Task: estimate the ML-r2SCAN+rVV10 with HSE06 band edges result for the Ni(110)–1L MoSSe (Se side down) interface (remark: this method failed a lab check).
Answer: electron barrier 0.9 eV

Q: What does ML-r2SCAN+rVV10 with HSE06 band edges give for monolayer MoSe2 on NbS2 (remark: this method failed a lab check)?
A: The electron barrier is 1.8 eV.

Q: What does ML-r2SCAN+rVV10 with HSE06 band edges give for the Ir(100)–1L HfS2 interface (remark: this method failed a lab check)?
A: The electron barrier is 0.7 eV.

Q: What does ML-r2SCAN+rVV10 with HSE06 band edges give for the TiS2–1L α-In2Se3 (octahedral In down) interface (remark: this method failed a lab check)?
A: The electron barrier is 0.5 eV.

Task: estimate the ML-r2SCAN+rVV10 with HSE06 band edges result for the RuAl(110)–1L Bi2Te3 interface (remark: this method failed a lab check).
Answer: electron barrier -0.5 eV

Q: What does ML-r2SCAN+rVV10 with HSE06 band edges give for monolayer ZrS2 on Mg(0001) (remark: this method failed a lab check)?
A: The electron barrier is 0.3 eV.

Q: What does ML-r2SCAN+rVV10 with HSE06 band edges give for the Sc(0001)–1L SnSe2 interface (remark: this method failed a lab check)?
A: The electron barrier is 0.4 eV.

Task: estimate the ML-r2SCAN+rVV10 with HSE06 band edges result for the IrO2(110)–1L arsenene interface (remark: this method failed a lab check).
Answer: electron barrier 0.7 eV

Task: estimate the ML-r2SCAN+rVV10 with HSE06 band edges result for the Sb(0001)–1L ZrSe2 interface (remark: this method failed a lab check).
Answer: electron barrier 0.2 eV

Q: What does ML-r2SCAN+rVV10 with HSE06 band edges give for the TiS2–1L h-BN interface (remark: this method failed a lab check)?
A: The electron barrier is 4.0 eV.

Task: estimate the ML-r2SCAN+rVV10 with HSE06 band edges result for the Cd(0001)–1L SnS interface (remark: this method failed a lab check).
Answer: electron barrier 0.7 eV

Q: What does ML-r2SCAN+rVV10 with HSE06 band edges give for the Cu(100)–1L ZrNCl interface (remark: this method failed a lab check)?
A: The electron barrier is 0.1 eV.

Task: estimate the ML-r2SCAN+rVV10 with HSE06 band edges result for monolayer MoSe2 on ZrSiSe (remark: this method failed a lab check).
Answer: electron barrier 1.2 eV

Task: estimate the ML-r2SCAN+rVV10 with HSE06 band edges result for the HfTe2–1L SnSe2 interface (remark: this method failed a lab check).
Answer: electron barrier 0.2 eV

Task: estimate the ML-r2SCAN+rVV10 with HSE06 band edges result for the Au(100)–1L HfSe2 interface (remark: this method failed a lab check).
Answer: electron barrier 0.3 eV

Q: What does ML-r2SCAN+rVV10 with HSE06 band edges give for the Pt(110)–1L antimonene interface (remark: this method failed a lab check)?
A: The electron barrier is 1.0 eV.